Estimates for ideal, clean interfaces

Ti2O(0001)/zinc-blende BN(110) interface by estimated r2SCAN+rVV10 (remark: this method failed a lab check: work of separation) => ideal work of separation 3.95 J/m^2
LiPd(0001)/ZrGe(001) interface by estimated r2SCAN+rVV10 => ideal work of separation 2.61 J/m^2
CuSe2(101)/InAs(110) interface by estimated r2SCAN+rVV10 (remark: this method failed a lab check: work of separation) => ideal work of separation 0.67 J/m^2
Cr5B3(112)/Cu2MgSiS4(010) interface by estimated r2SCAN+rVV10 (remark: this method failed a lab check: work of separation) => ideal work of separation 2.3 J/m^2
Na3PaF8(110)/TiO2(101) [I4_1/amd] interface by estimated r2SCAN+rVV10 => ideal work of separation 0.49 J/m^2
NiAs(10-11)/Cu2MgSiS4(110) interface by estimated r2SCAN+rVV10 (remark: this method failed a lab check: work of separation) => ideal work of separation 0.82 J/m^2
β-Co(111)/FeNi3(110) interface by estimated r2SCAN+rVV10 => ideal work of separation 4.25 J/m^2
hexagonal CdS(11-20)/In2Ge2O7(010) interface by estimated r2SCAN+rVV10 => ideal work of separation 0.93 J/m^2
film of Mg(0001) on YB-terminated YB2(11−21) by estimated r2SCAN+rVV10 (remark: this method has passed no lab check, and failed one on pairs that react) => ideal work of separation 1.76 J/m^2
Ni(001) on NiSi2(110) (fluorite structure) by estimated r2SCAN+rVV10 (remark: this method has passed no lab check, and failed one on pairs that react) => ideal work of separation 4.22 J/m^2
Pd(100)/WSi2(001) interface by estimated r2SCAN+rVV10 => ideal work of separation 4.83 J/m^2
YGa2(0001)/MoN(11-20) interface by estimated r2SCAN+rVV10 => ideal work of separation 3.14 J/m^2
Ti3InN(110)/Pt(110) interface by estimated r2SCAN+rVV10 => ideal work of separation 6.59 J/m^2
Y2BiO2(001)/YScO3(100) interface by estimated r2SCAN+rVV10 (remark: this method failed a lab check: work of separation) => ideal work of separation 1.7 J/m^2
film of Sr(001) on baddeleyite-structured ZrO2(111) by estimated r2SCAN+rVV10 (remark: this method failed a lab check: a work of adhesion's change between two substrates) => ideal work of separation 0.83 J/m^2
Pm-3m NdCd(110) on Fm-3m Au(111) by estimated r2SCAN+rVV10 => ideal work of separation 2.77 J/m^2
Ba2ZrS4(001)/wurtzite CuI(11-20) interface by estimated r2SCAN+rVV10 => ideal work of separation 0.71 J/m^2
TiAl(110)/TmAu(100) interface by estimated r2SCAN+rVV10 => ideal work of separation 2.82 J/m^2
Fm-3m Cu(110) on P213 PtAl(110) by estimated r2SCAN+rVV10 => ideal work of separation 3.51 J/m^2
Cu(111) on RhSi(110) (FeSi structure) by estimated r2SCAN+rVV10 (remark: this method has passed no lab check, and failed one on pairs that react) => ideal work of separation 3.09 J/m^2
TbTe(100)/CuScS2(11-20) interface by estimated r2SCAN+rVV10 (remark: this method failed a lab check: work of separation) => ideal work of separation 1.1 J/m^2
BaMoO4(001)/AlP(111)A interface by estimated r2SCAN+rVV10 => ideal work of separation 0.88 J/m^2
LaSb(100)/hexagonal YSi2(10-10) interface by estimated r2SCAN+rVV10 => ideal work of separation 1.06 J/m^2
Nb(100)/Pd2Si(0001) interface by estimated r2SCAN+rVV10 => ideal work of separation 4.24 J/m^2